{"formula": "amorphous Sb45Sr37Ta18 oxynitride with 15% N", "xc": "ML-DFT (r2SCAN)", "remark": "a learned potential made the glass", "predicted band gap Eg including band-tail states [eV]": 2.8}
{"formula": "trigonal Ba2BiCd4Pt3", "sg": "P3m1", "xc": "ML-DFT (r2SCAN)", "predicted VBM–CBM gap [eV]": 0.0}
{"formula": "Ga (010) contact to 1L-phosphorene", "xc": "ML-r²SCAN+rVV10", "work per unit area to rigidly separate the interface [J m⁻²]": 1.1}
{"formula": "rhombohedral Ba2O6SrW", "sg": "R-3", "case": "Ca-for-Ba substitution (Ca_Ba)", "xc": "ML-r²SCAN with HSE06 band edges", "remark": "further charges may be stable", "E(0/+) - E_VBM [eV]": 1.0}
{"formula": "HfMnZn4", "sg": "F-43m", "xc": "ML-DFT (r2SCAN)", "ωp [eV]": 3.0}
{"formula": "N-terminated diamond (001) with a TiAl overlayer", "xc": "ML-DFT (r2SCAN)", "specific interface energy γi [J m⁻²]": 1.1}
{"formula": "(001) orthorhombic Ag3As4Ca4Ru4Zn4 surface", "sg": "Amm2", "xc": "ML-DFT (r2SCAN)", "surface energy [J m⁻²]": 0.8}
{"formula": "cubic AsBa2N3", "sg": "P-43m", "case": "absolute temperature 300 K", "xc": "ML-DFT (r2SCAN)", "isotopically pure lattice thermal conductivity [W m-1 K-1]": 2.2}
{"formula": "F-terminated diamond (001) with a VPt3 overlayer", "xc": "ML-r²SCAN with HSE06 band edges", "remark": "this method failed a lab check", "Schottky barrier Φn [eV]": 1.4}
{"formula": "tetragonal InNi3Ti2", "sg": "I-42m", "xc": "ML-DFT (r2SCAN)", "ΔHf [eV atom⁻¹]": -0.4}
{"formula": "tetragonal K2S11Sn2Y4", "sg": "P4/ncc", "case": "Br-for-S substitution (Br_S)", "xc": "an ML model of the study of a defect (r²SCAN+rVV10, against HSE06's band edges)", "remark": "further charges may be stable", "formation energy of the defect with the Fermi level at mid-gap, under growth conditions that favour it [eV]": 0.4}
{"formula": "orthorhombic BaF4Zn", "sg": "Cmc2_1", "case": "F interstitial (F_i)", "xc": "ML-hybrid DFT (HSE06)", "remark": "further charges may be stable", "acceptor ionization energy (-/0) [eV]": 1.2}